ZnSHfO6 [P21212], Ce on Zn's site by ML-hybrid DFT (HSE06) (remark: further charges may be stable) => (+/0) charge transition level above the VBM 5.17 eV
Sm2Mo4O15 [P2_1/c, monoclinic], Mo-on-Sm antisite by ML-hybrid DFT (HSE06) (remark: further charges may be stable; 4f levels left out) => (+/0) charge transition level above the VBM 3.15 eV